Crystal & Symmetry & Method & Interband contribution to ε2 at 0.75 eV \\
\hline
O6 Pt1 Sb1 Zn1 & P-31c, no. 163 & ML-DFT-r2SCAN & 5.7 \\